# Estimates from a network trained on simulations for possibly hypothetical materials

Calculations on Rh on the Hg site (Rh_{Hg}) in cubic HgO4Rh2 [Fd-3m] with ML-HSE06 hybrid DFT (remark: further charges may be stable) yield an E(0/-1) - E_VBM of 1.8 eV. Calculations on a (010)-oriented orthorhombic copper antimony diselenide surface [Pnma] (from the bulk band edges) with ML-HSE06 hybrid DFT yield an ionization energy of 5.3 eV. With ML-r2SCAN meta-GGA, we obtain for a (0001)-oriented trigonal Cu4FeMo3O18Sr2 surface [P3] a surface energy of 0.5 J/m2. With ML-r2SCAN meta-GGA, we obtain for a-W0.51B0.23La0.21Zr0.05O1.145N0.763 (remark: a learned potential made the glass) a static dielectric constant of 17.